Properties predicted by machine learning (not first-principles results).

We ran ML-r2SCAN on Y10Al3Ga2Ru5 [I4/mmm] and found that its average linear thermal expansion coefficient at 300 K is 10.0 10⁻⁶/K.
We ran ML-r2SCAN on Ti4Sn7Ge6O34 [P-1] and found that its average linear thermal expansion coefficient at 300 K is 4.6 10⁻⁶/K.
We ran ML-r2SCAN+rVV10, quasi-harmonic to first order on K2Ce(OH)6 [R-3] and found that its r²SCAN orientation-averaged coefficient of linear thermal expansion at 300 K is 27.4 10⁻⁶/K.
When Mg12Zn3CdTe16 [C2/m] is calculated with ML-r2SCAN+rVV10, the average linear thermal expansion coefficient at 300 K is 6.7 10⁻⁶/K.
We ran ML-r2SCAN, quasi-harmonic to first order on Hf2VN4 [Fd-3m] and found that its r²SCAN orientation-averaged coefficient of linear thermal expansion at 300 K is 6.0 10⁻⁶/K.
When ScNi2P2 [P4/nmm] is calculated with ML-r2SCAN, quasi-harmonic to first order, the r²SCAN orientation-averaged coefficient of linear thermal expansion at 300 K is 13.0 10⁻⁶/K.
We ran ML-r2SCAN, quasi-harmonic to first order on Mg8Be3Zn3S14 [P3m1] and found that its r²SCAN orientation-averaged coefficient of linear thermal expansion at 300 K is 6.8 10⁻⁶/K.
When SrCaSnO4 [Pbam] is calculated with ML-r2SCAN+rVV10, quasi-harmonic to first order, the r²SCAN orientation-averaged coefficient of linear thermal expansion at 300 K is 9.5 10⁻⁶/K.
When TiB12 [I4/m] is calculated with ML-r2SCAN, quasi-harmonic to first order, the r²SCAN orientation-averaged coefficient of linear thermal expansion at 300 K is 4.8 10⁻⁶/K.
When Rh4SbSe3 [P6_3/mmc] is calculated with ML-r2SCAN, quasi-harmonic to first order, the r²SCAN orientation-averaged coefficient of linear thermal expansion at 300 K is 12.0 10⁻⁶/K.
When TaSiP [P4/nmm] is calculated with ML-r2SCAN+rVV10, the average linear thermal expansion coefficient at 300 K is 6.8 10⁻⁶/K.
We ran ML-r2SCAN on SrLaAlO4 [P2_12_12_1] and found that its average linear thermal expansion coefficient at 300 K is 10.2 10⁻⁶/K.
We ran ML-r2SCAN, quasi-harmonic to first order on Mg3Ta5NiMo [R-3m] and found that its r²SCAN orientation-averaged coefficient of linear thermal expansion at 300 K is 8.6 10⁻⁶/K.
We ran ML-r2SCAN on In6Ag6Pd7Pt7 [Fddd] and found that its average linear thermal expansion coefficient at 300 K is 13.7 10⁻⁶/K.
We ran ML-r2SCAN, quasi-harmonic to first order on BeAl2Sn8N8 [R-3c] and found that its r²SCAN orientation-averaged coefficient of linear thermal expansion at 300 K is 7.3 10⁻⁶/K.
When RbLi11P4 [P3m1] is calculated with ML-r2SCAN+rVV10, quasi-harmonic to first order, the r²SCAN orientation-averaged coefficient of linear thermal expansion at 300 K is 25.8 10⁻⁶/K.
We ran ML-r2SCAN+rVV10 on BaCdTe2 [P-4m2] and found that its average linear thermal expansion coefficient at 300 K is 11.9 10⁻⁶/K.
When MnCuSi6Pb7O21 [R32] is calculated with ML-r2SCAN, quasi-harmonic to first order, the r²SCAN orientation-averaged coefficient of linear thermal expansion at 300 K is 9.3 10⁻⁶/K.
We ran ML-r2SCAN on Sc4Ir7Ga6 [Im-3m] and found that its average linear thermal expansion coefficient at 300 K is 9.4 10⁻⁶/K.
We ran ML-r2SCAN+rVV10 on AsSe2 [C2/m] and found that its average linear thermal expansion coefficient at 300 K is 19.7 10⁻⁶/K.
When CaSbS3 [Pnma] is calculated with ML-r2SCAN, the average linear thermal expansion coefficient at 300 K is 17.7 10⁻⁶/K.
We ran ML-r2SCAN+rVV10 on KPaAs2 [R-3m] and found that its average linear thermal expansion coefficient at 300 K is 13.0 10⁻⁶/K.
We ran ML-r2SCAN, quasi-harmonic to first order on ZrN [P6_3/mmc] and found that its r²SCAN orientation-averaged coefficient of linear thermal expansion at 300 K is 6.0 10⁻⁶/K.
When Ca6Y4GaSb9 [F-43m] is calculated with ML-r2SCAN+rVV10, the average linear thermal expansion coefficient at 300 K is 11.3 10⁻⁶/K.
We ran ML-r2SCAN, quasi-harmonic to first order on CsZr2Ti3NbO13 [P-1] and found that its r²SCAN orientation-averaged coefficient of linear thermal expansion at 300 K is 8.4 10⁻⁶/K.
When FeSn2GeS4 [P1] is calculated with ML-r2SCAN, quasi-harmonic to first order, the r²SCAN orientation-averaged coefficient of linear thermal expansion at 300 K is 11.4 10⁻⁶/K.
We ran ML-r2SCAN on Ni5Pt2 [C2/m] and found that its average linear thermal expansion coefficient at 300 K is 11.3 10⁻⁶/K.
We ran ML-r2SCAN on YScO3 [Ibca] and found that its average linear thermal expansion coefficient at 300 K is 7.4 10⁻⁶/K.
We ran ML-r2SCAN+rVV10 on CaCoAgP [P4/nmm] and found that its average linear thermal expansion coefficient at 300 K is 15.8 10⁻⁶/K.
When TmCo4Si3Ge [Cmmm] is calculated with ML-r2SCAN, quasi-harmonic to first order, the r²SCAN orientation-averaged coefficient of linear thermal expansion at 300 K is 9.1 10⁻⁶/K.
We ran ML-r2SCAN+rVV10, quasi-harmonic to first order on Ag2Hg2GeO5 [P2/c] and found that its r²SCAN orientation-averaged coefficient of linear thermal expansion at 300 K is 9.7 10⁻⁶/K.
We ran ML-r2SCAN on Y2C3Se [C2/m] and found that its average linear thermal expansion coefficient at 300 K is 8.6 10⁻⁶/K.